- BL TaRuTe4: ML-r2SCAN+rVV10 (remark: this method failed a lab check) work of separation 0.365 J/m^2
- bilayer Au5P2S4: ML-r2SCAN+rVV10 (remark: this method failed a lab check) work of separation 0.360 J/m^2
- bilayer Nb3PTe6: ML-r2SCAN+rVV10 (remark: this method failed a lab check) work of separation 0.352 J/m^2
- BL CuTeBr: ML-r2SCAN+rVV10 (remark: this method failed a lab check) work of separation 0.318 J/m^2
- BL CoS: ML-r2SCAN+rVV10 (remark: this method failed a lab check) work of separation 0.412 J/m^2
- bilayer Ge2HfSe6: ML-r2SCAN+rVV10 (remark: this method failed a lab check) work of separation 0.282 J/m^2
- BL VAsSe4: ML-r2SCAN+rVV10 (remark: this method failed a lab check) work of separation 0.311 J/m^2
- BL CdCl2: ML-r2SCAN+rVV10 (remark: this method failed a lab check) work of separation 0.181 J/m^2
- bilayer HfNBr (space group 59): ML-r2SCAN+rVV10 (remark: this method failed a lab check) work of separation 0.254 J/m^2
- BL ZrHfSe4: ML-r2SCAN+rVV10 (remark: this method failed a lab check) work of separation 0.285 J/m^2
- bilayer LaSe2Cl2: ML-r2SCAN+rVV10 (remark: this method failed a lab check) work of separation 0.242 J/m^2
- BL HgPSe3: ML-r2SCAN+rVV10 (remark: this method failed a lab check) work of separation 0.272 J/m^2
- BL AlTe: ML-r2SCAN+rVV10 (remark: this method failed a lab check) work of separation 0.215 J/m^2
- BL Nb2SeS2: ML-r2SCAN+rVV10 (remark: this method failed a lab check) work of separation 0.379 J/m^2
- BL V2PtS6: ML-r2SCAN+rVV10 (remark: this method failed a lab check) work of separation 0.363 J/m^2
- BL Al2Se5: ML-r2SCAN+rVV10 (remark: this method failed a lab check) work of separation 0.269 J/m^2
- BL MgIn2Se4: ML-r2SCAN+rVV10 (remark: this method failed a lab check) work of separation 0.256 J/m^2
- bilayer InSb2S4Cl: ML-r2SCAN+rVV10 (remark: this method failed a lab check) work of separation 0.412 J/m^2
- BL Bi2Te2Se: ML-r2SCAN+rVV10 (remark: this method failed a lab check) work of separation 0.294 J/m^2
- BL Au2Se5: ML-r2SCAN+rVV10 (remark: this method failed a lab check) work of separation 0.336 J/m^2
- BL MgAl2Te4: ML-r2SCAN+rVV10 (remark: this method failed a lab check) work of separation 0.226 J/m^2
- BL NbCrSe5: ML-r2SCAN+rVV10 (remark: this method failed a lab check) work of separation 0.411 J/m^2
- BL TaTiTe2: ML-r2SCAN+rVV10 (remark: this method failed a lab check) work of separation 0.427 J/m^2
- BL Fe3Te4: ML-r2SCAN+rVV10 (remark: this method failed a lab check) work of separation 0.386 J/m^2
- BL Ta2Te2O7F2: ML-r2SCAN+rVV10 (remark: this method failed a lab check) work of separation 0.580 J/m^2
- BL VRuTe4: ML-r2SCAN+rVV10 (remark: this method failed a lab check) work of separation 0.383 J/m^2
- bilayer CuBr: ML-r2SCAN+rVV10 (remark: this method failed a lab check) work of separation 0.279 J/m^2
- BL FeGa2S4: ML-r2SCAN+rVV10 (remark: this method failed a lab check) work of separation 0.263 J/m^2
- bilayer Zn3In2Se6: ML-r2SCAN+rVV10 (remark: this method failed a lab check) work of separation 0.352 J/m^2
- BL AlSiSe3: ML-r2SCAN+rVV10 (remark: this method failed a lab check) work of separation 0.246 J/m^2
- bilayer In3S4: ML-r2SCAN+rVV10 (remark: this method failed a lab check) work of separation 0.338 J/m^2
- BL NbMo2Te2: ML-r2SCAN+rVV10 (remark: this method failed a lab check) work of separation 0.376 J/m^2